Machine-learning estimates for materials that may not exist (not first-principles results).

With ML-r2SCAN+rVV10 with HSE06 band edges, we obtain for Fd-3m LaRh2(100) on Pmn21 Cu2CdSiS4(010) (remark: this method failed a lab check) an electron barrier of 1.02 eV.

Calculations on TaSi2 (10-10) on TiPtSn (110) with ML-r2SCAN+rVV10 with HSE06 band edges (remark: this method failed a lab check) yield an electron barrier of 0.72 eV.

With ML-r2SCAN+rVV10 with HSE06 band edges, we obtain for WN (10-10) on TeO2 (101) (remark: this method failed a lab check) an electron barrier of 1.66 eV.

With ML-r2SCAN+rVV10 with HSE06 band edges, we obtain for In (110) on CsN3 (100) (remark: this method failed a lab check) an electron barrier of 2.40 eV.

With ML-r2SCAN+rVV10 with HSE06 band edges, we obtain for Im-3m Fe(111) on R3m InSe(0001) (remark: this method failed a lab check) an electron barrier of 0.49 eV.

Calculations on Ta2N (0001) on cubic C (111), coincidence cell 3 with ML-r2SCAN+rVV10 with HSE06 band edges (remark: this method failed a lab check) yield an electron barrier of 4.37 eV.

Calculations on LaTe (100) on RbDyO2 (10-11) with ML-r2SCAN+rVV10 with HSE06 band edges (remark: this method failed a lab check; 4f levels left out) yield an electron barrier of 0.68 eV.

Calculations on P63/mmc Ta3AlC2(0001) on R-3m RbLaS2(10-11) with ML-r2SCAN+rVV10 with HSE06 band edges (remark: this method failed a lab check) yield an electron barrier of 0.61 eV.

With ML-r2SCAN+rVV10 with HSE06 band edges, we obtain for Cmcm ScSi(111) on Fm-3m GeTe(100) (remark: this method failed a lab check) an electron barrier of 0.33 eV.

With ML-r2SCAN+rVV10 with HSE06 band edges, we obtain for LaSb (100) on SrO (100) (remark: this method failed a lab check) an electron barrier of 1.79 eV.

Calculations on MgAu (111) on HfSe2 (0001) with ML-r2SCAN+rVV10 with HSE06 band edges (remark: this method failed a lab check) yield an electron barrier of 0.17 eV.

Calculations on FeNi3 (100) on Y2Ge2O7 (001) with ML-r2SCAN+rVV10 with HSE06 band edges (remark: this method failed a lab check) yield an electron barrier of 1.44 eV.

With ML-r2SCAN+rVV10 with HSE06 band edges, we obtain for Tc (10-10) on cubic CdSe (100) (remark: this method failed a lab check) an electron barrier of 0.35 eV.

With ML-r2SCAN+rVV10 with HSE06 band edges, we obtain for TiB (001) on NaN3 (11-20) (remark: this method failed a lab check) an electron barrier of 1.68 eV.

Calculations on HoHg (111) on AlPO4 (10-10) with ML-r2SCAN+rVV10 with HSE06 band edges (remark: this method failed a lab check; 4f levels left out) yield an electron barrier of 0.90 eV.

With ML-r2SCAN+rVV10 with HSE06 band edges, we obtain for Y5Si3 (10-10) on tetragonal ZrO2 (100), coincidence cell 2 (remark: this method failed a lab check) an electron barrier of 1.01 eV.

With ML-r2SCAN+rVV10 with HSE06 band edges, we obtain for IrO2 (110) on ScAlN2 (110) [wurtzite (10-10)], coincidence cell 2 (remark: this method failed a lab check) an electron barrier of 3.12 eV.

With ML-r2SCAN+rVV10 with HSE06 band edges, we obtain for Fm-3m Pd(110) on R-3m Y2Te3(0001) (remark: this method failed a lab check) an electron barrier of 0.43 eV.

Calculations on I4/mmm Gd2BiO2(001) on P63/mmc CuAlO2(10-10) with ML-r2SCAN+rVV10 with HSE06 band edges (remark: this method failed a lab check; 4f levels left out) yield an electron barrier of 1.21 eV.

Calculations on Fm-3m Cu(111) on P21/m TiS3(001) with ML-r2SCAN+rVV10 with HSE06 band edges (remark: this method failed a lab check) yield an electron barrier of 0.22 eV.

With ML-r2SCAN+rVV10 with HSE06 band edges, we obtain for Cmcm ZrSi2(021) on Pmn21 Te2SO7(010), fit 2 (remark: this method failed a lab check) an electron barrier of 1.10 eV.

Calculations on Pmmn RuB2(110) on Cc Ga2S3(010) with ML-r2SCAN+rVV10 with HSE06 band edges (remark: this method failed a lab check) yield an electron barrier of 1.29 eV.

With ML-r2SCAN+rVV10 with HSE06 band edges, we obtain for PdSi (011) on Ca2Si (100) (remark: this method failed a lab check) an electron barrier of 0.39 eV.

With ML-r2SCAN+rVV10 with HSE06 band edges, we obtain for Pm-3m HoMg(110) on F-43m GaSb(110) (remark: this method failed a lab check; 4f levels left out) an electron barrier of 0.38 eV.